ML-r2SCAN+rVV10 with HSE06 band edges predicts that the Tl(0001)–ZnF2(100) interface has an electron barrier of 0.2 eV.
ML-r2SCAN gives Ti3Pt5 on β-Ga2O3(010) an interface energy of 0.4 J/m².
ML-r2SCAN with HSE06 band edges predicts that a S monovacancy (V(S)) in La2S5Sn (Pbam) (growth conditions most conducive to defect formation) (remark: further charges may be stable) has a formation energy with Fermi level in mid gap of 0.0 eV.
an ML model of the study of adsorption in HSE06 (starting from r2SCAN's structures) predicts that a (100)-oriented surface of Ba2Sb2Zr5 (Cmce) has an adsorption energy of CO by HSE06 of -1.9 eV.
ML-r2SCAN+rVV10 predicts that PbPr2Se4 (I-42d) has a bulk modulus of 62 GPa.
ML-HSE06 + spin-orbit coupling gives the InGaP (In fraction 0.9375)/In0.4375Al0.5625P0.625Sb0.375 interface, coherently strained to (001)-oriented InP (remark: this method failed a lab check) a hole barrier from the first layer into the second of -0.4 eV.
ML-HSE06 predicts that a (111)-oriented surface of NbO5P (C222_1) (from the bulk band edges) has an ionization potential of 9.9 eV.
ML-DD-RSH-CAM predicts that Li incorporated on the Zn sublattice (Li(Zn)) in As4MgSn2Zn (I-4) (remark: further charges may be stable) has a transition level above valence band (0/-1) of 0.0 eV.
ML-r2SCAN gives non-crystalline aluminum barium silicon hafnium oxide (Ba/(Al+Ba+Si+Hf) = 0.2, Si/(Al+Ba+Si+Hf) = 0.15, Hf/(Al+Ba+Si+Hf) = 0.1) (remark: a learned potential made the glass) a static dielectric constant of 10.
ML-HSE06 gives a (110)-oriented surface of InKTe2 (I-42d) (from the bulk band edges) an ionization potential of 5.0 eV.
ML-r2SCAN+D3 predicts that non-crystalline Se-Te-Ga-As (35 at.% Te, 17 at.% Ga and 3 at.% As, balance Se) (remark: a learned potential made the glass) has an estimated gap without tail states of 1.1 eV.
ML-HSE06 gives YBi3Cr4O12 (Pm) an electronic permittivity of 5.8.
an ML model of the study of a defect (r2SCAN, against HSE06's band edges) gives F on Se's site in K2Se (Pnma) (remark: further charges may be stable) a defect's formation energy in mid-gap, under the growth that favours it of 0.2 eV.
ML-PBEsol predicts that a (0001)-oriented surface of CO4Zr3 (R-3m) has an ionization potential of 5.5 eV.
an ML model of a dielectric-dependent hybrid + spin-orbit coupling gives the Ba0.5Pb0.5SnO3/LaGa0.5Sc0.5O3 interface, coherently strained to (001)-oriented K0.5Na0.5TaO3 (remark: this method failed a lab check) an electron barrier from the first layer into the second of 3.2 eV.
ML-RPBE predicts that the (100) surface of TiNiZn2 (F-43m) has an adsorption energy of O by RPBE of -1.9 eV.
ML-r2SCAN+rVV10 with HSE06 band edges gives RuO2(110)/MoSi2N4 monolayer (remark: this method failed a lab check) an electron barrier of 1.5 eV.
ML-r2SCAN gives Ag2NiRh4Sb3 (P-4m2) a formation energy of -0.2 eV per atom.
ML-r2SCAN gives the 4H-SiC(000-1)–Mg2Cu interface an interface energy of 1.4 J/m².
ML-r2SCAN+rVV10 predicts that Cu(110)/phosphorene monolayer has a unrelaxed work of separation of 1.7 J/m².
ML-r2SCAN gives Cd2F22Mn2O4Pb8Sr3 (I4/mmm) (remark: without LO-TO splitting) a highest zone-center phonon frequency of 564 cm⁻¹.
an ML model of a dielectric-dependent hybrid + spin-orbit coupling predicts that the β-Al0.75In0.25GaO3/β-AlGaO3 interface, coherently strained to (001)-oriented β-Al0.5Ga1.5O3 (remark: this method failed a lab check) has a hole barrier from the first layer into the second of 0.1 eV.
ML-r2SCAN with HSE06's shift predicts that non-crystalline Sb-Ge-As-Se (30 at.% Ge, 25 at.% As and 14 at.% Se, balance Sb) (remark: a learned potential made the glass; this method failed a lab check) has an estimated Tauc gap of 0.3 eV.
ML-HSE06 gives MgO3Si (Cmme) an electronic permittivity of 2.4.
ML-r2SCAN with HSE06 band edges predicts that Al incorporated on the Zn sublattice (Al(Zn)) in Mg2Se2TeZn (Cmc2_1) (growth conditions most conducive to defect formation) (remark: further charges may be stable) has a formation energy with Fermi level in mid gap of -0.2 eV.
ML-HSE06 on a learned potential's paths predicts that Y vacancy hopping in O2SeY2 (I4/mmm) (ion charge: 3, path: the easiest) has a migration barrier of 2.4 eV.
ML-r2SCAN gives N6O6Sc5Ti5Zr2 (P-4m2) an estimated band gap of 0.0 eV.
ML-r2SCAN with HSE06 band edges predicts that an interstitial H atom (H(i)) in MgO (Cm) (growth conditions most conducive to defect formation) (remark: further charges may be stable) has a formation energy with Fermi level in mid gap of 1.2 eV.
ML-r2SCAN+U predicts that Mn2AlNi2SbO12 (P21/m) has a hole mass of 4 m_e.
ML-r2SCAN predicts that the (001) surface of CuAlSe2 (P-4m2) has an ionization potential of 4.9 eV.
ML-r2SCAN predicts that a (31-2)-oriented surface of LiS2Sb (C2/c) (from the bulk band edges) has an ionization potential of 4.7 eV.
ML-r2SCAN gives YPt2 on 6H-SiC(0001) an interface energy of 1.2 J/m².